# ML estimates

| compound | symmetry | system | functional | remark | transition level above valence band (0/-1) [eV] |
|---|---|---|---|---|---|
| La2Cu2O2TeS | P4mm | V on Cu's site | ML-HSE06 | further charges may be stable | 1.77 |
| ZnPt₃O₆ | Cmmm, orthorhombic | Zn vacancy | ML-HSE06 | further charges may be stable | 0.02 |
| LaYTiO₅ | P2₁/c, monoclinic | substitutional Ru impurity at the La site | ML-r²SCAN with HSE06 band edges | further charges may be stable | 3.09 |
| HgCd₂O₃ | R3̄m, rhombohedral | substitutional Li impurity at the Hg site | ML-r²SCAN with HSE06 band edges | further charges may be stable | 0.37 |
| Ga₂TeSe₂ | I4₁md, tetragonal | substitutional N impurity at the Se site | ML-HSE06 | further charges may be stable | 0.63 |
| PbSnGeBr₆ | P4₂nm, tetragonal | substitutional Te impurity at the Br site | ML-HSE06 | further charges may be stable | 0.44 |
| Ba2AuSb | I4/mmm | Si on Sb's site | ML-r²SCAN+rVV10 with HSE06 band edges | further charges may be stable | 0.35 |
| BeP₂ | P4₃2₁2, tetragonal | substitutional Ge impurity at the P site | ML-r²SCAN with HSE06 band edges | further charges may be stable | 0.93 |
| ordered W₀.₅Mo₀.₅S₂ | P6̄m2, hexagonal | substitutional Yb impurity at the W site | ML-HSE06 | further charges may be stable | 0.29 |
| CaBr₂·6H₂O | P321, trigonal | substitutional Se impurity at the Br site | ML-DD-RSH-CAM | further charges may be stable | 3.63 |
| ScTaO4 | P2/c | Zr on Sc's site | ML-HSE06 | further charges may be stable | 5.49 |
| SrAg₂SiS₄ | I222, orthorhombic | substitutional Eu impurity at the Sr site | ML-r²SCAN with HSE06 band edges | further charges may be stable | 1.37 |
| AgAlGe₂O₆ | C2/c, monoclinic | substitutional Ti impurity at the Al site | ML-r²SCAN with HSE06 band edges | further charges may be stable | 3.45 |
| CaBi₂O₄ | P2₁/m, monoclinic | Ca on the Bi site | ML-r²SCAN with HSE06 band edges | further charges may be stable | 0.74 |
| Ba₂CoAs₂ | Ibam, orthorhombic | substitutional O impurity at the As site | ML-HSE06 | further charges may be stable | 0.93 |
| Ca₂LaNbO₆ | Pc, monoclinic | substitutional Cr impurity at the Nb site | ML-r²SCAN with HSE06 band edges | further charges may be stable | 2.03 |
| C₇H₈CdN₄O₅S | P2₁, monoclinic | substitutional Ga impurity at the N site | ML-r²SCAN with HSE06 band edges | further charges may be stable | 3.36 |
| ordered SrAlSbTe₀.₆S₀.₄ | P1, triclinic | substitutional Mg impurity at the Al site | ML-DD-RSH-CAM | further charges may be stable | 0.18 |
| Ga₄Sn₆TeS₁₀O | R3m, rhombohedral | substitutional F impurity at the O site | ML-HSE06 | further charges may be stable | 1.26 |
| Na2LaYBS5 | C2/c | Lu on Na's site | ML-HSE06 | further charges may be stable | 2.11 |
| Y₃Al₅O₁₂ | Ia3̄d, cubic | substitutional N impurity at the O site | ML-HSE06 | further charges may be stable | 2.77 |
| MgSe₂ | Pa3̄, cubic | substitutional Cl impurity at the Se site | ML-r²SCAN with HSE06 band edges | further charges may be stable | 1.25 |
| In₁₂H₁₀Co₂Se₁₆ | P1̄, triclinic | substitutional P impurity at the Se site | ML-r²SCAN+rVV10 with HSE06 band edges | further charges may be stable | 0.76 |
| Ti₂TeBr₆ | C2/m, monoclinic | Br vacancy | ML-r²SCAN+rVV10 with HSE06 band edges | further charges may be stable | 1.44 |
| Ba₄AgAuO₆ | Cmcm, orthorhombic | substitutional N impurity at the O site | ML-HSE06 | further charges may be stable | 1.47 |
| GaSe | R3m, rhombohedral | substitutional H impurity at the Se site | ML-r²SCAN+rVV10 with HSE06 band edges | further charges may be stable | 0.35 |
| CdGeP₂ | P4/n, tetragonal | substitutional C impurity at the P site | ML-r²SCAN with HSE06 band edges | further charges may be stable | 0.07 |
| Pa2Fe5Ag2S13 | P21/c | Fe on Pa's site | ML-r²SCAN+rVV10 with HSE06 band edges | further charges may be stable | 0.46 |
| La₂Pd₂O₅ | P4₂/m, tetragonal | substitutional N impurity at the O site | ML-DD-RSH-CAM | further charges may be stable | 1.99 |
| GaAlO₃ | R32, rhombohedral | substitutional Mn impurity at the Ga site | ML-HSE06 | further charges may be stable | 3.66 |
| PbSe | Fm3̄m, cubic | substitutional N impurity at the Se site | ML-HSE06 | further charges may be stable | 0.00 |
| NbON | P2₁/c, monoclinic | substitutional W impurity at the Nb site | ML-HSE06 | further charges may be stable | 2.77 |